These calculated values have been blurred a little, so none is exact

approximate HSE06 run on HfZrO4 (Pc), complex of F on the O site and La at a Hf site, an ordered alloy finished: fixed-charge binding energy (q = -2) = 0.12 eV
approximate HSE06 run on zinc-blende GaAs (F-43m), 1NN complex of interstitial Li with the Cu_Ga substitutional defect finished: association energy for Cu_Ga(-2) + Li_i(+1) → Cu_Ga–Li_i(-1) = 0.87 eV
approximate HSE06 run on bulk 2H-WS2, nitrogen at a sulfur site paired with nitrogen substituting for sulfur (remark: N_S–N_S(-2) has its parts in two layers) finished: binding energy (positive if they attract) (Fermi level at the conduction band's bottom) = 0.64 eV
approximate HSE06 run on wurtzite ZnO, nearest-neighbor pair of Ga on the Zn site and F on the O site finished: complex binding energy, F_O(+1) + Ga_Zn(+1) → F_O–Ga_Zn(+2) = -1.07 eV
approximate HSE06 run on diamond cubic Si, In on the Si site paired with substitutional Zn on the Si sublattice finished: binding energy of the neutral pair = 1.45 eV
approximate HSE06 run on β-Si3N4, complex of Ge substituting for Si and interstitial H finished: binding energy (positive if they attract) (between neutral defects) = 0.8 eV
approximate HSE06 run on α-Al2O3, La_Al substitutional defect as a nearest neighbour of the Zr-on-Al substitution (remark: some electrons of La_Al–Zr_Al(-2) may be the host's own) finished: fixed-charge binding energy (q = -2) = 0.95 eV
approximate HSE06 run on monoclinic ZrO2, complex of F replacing an O atom and La on the Zr site finished: binding energy evaluated at mid-gap = 0.49 eV